NaCaCeF₆ (space group P3, no. 143) / ML-hybrid DFT (HSE06) / optical permittivity ε_opt: 2.3
amorphous Si₅₇Ge₁₉Te₁₆Se₈ / ML-r2SCAN+rVV10 (remark: a learned potential made the glass) / ΔEf: 0.1 eV per atom
ordered AlAs₀.₅Sb₀.₅ (space group P4̄2c, no. 112) / ML-DFT (r2SCAN) / Tr(κL)/3 of the isotopically pure material at 300 K (BTE, r2SCAN functional): 44 W m⁻¹ K⁻¹
K₄Mg₃H₁₀ (space group Cmce, no. 64) / ML-DFT (r2SCAN) / average electron effective mass: 0.7 m₀
amorphous Zr₀.₈₄Si₀.₁₁P₀.₀₅OxNy (N/(N+O) = 0.5) / ML-DFT (r2SCAN) (remark: a learned potential made the glass) / zero-frequency dielectric constant: 26
In0.1875Al0.6875Ga0.125N/In0.0625Al0.1875Ga0.75N on GaN(0001) / ML-HSE06+SOC (remark: this method failed a lab check) / valence band discontinuity ΔEv (positive if higher in the first layer): -0.2 eV
Ru₃TiO₈ (space group I4̄2m, no. 121), N at the O position (N_O), optimal growth conditions for forming the defect / ML-r2SCAN with HSE06 band edges (remark: further charges may be stable) / ΔHf (EF = E_VBM + Eg/2): 2.5 eV
monolayer BiOI on TaSe2 / ML-r2SCAN+rVV10 with HSE06 band edges (remark: this method failed a lab check) / Ec − EF at the interface: 0.8 eV
Li₅YAl₂Ga₄Cu₄ (space group Cm, no. 8) / ML-DFT (r2SCAN) / bulk modulus B: 75 GPa
Cr₃B₇O₁₃Cl (space group F4̄3c, no. 219) / ML-r2SCAN+U / average electron effective mass: 29 m₀
NaRh3O6 (space group P63/m), (10-11) surface / ML-DFT (r2SCAN) / r²SCAN adsorption energy of H₂O: -1.2 eV
Mg₂InSbN₄ (space group Pmn2₁, no. 31), (010)-oriented surface, from the bulk band edges / ML-DFT (r2SCAN) / ionisation energy: 5.3 eV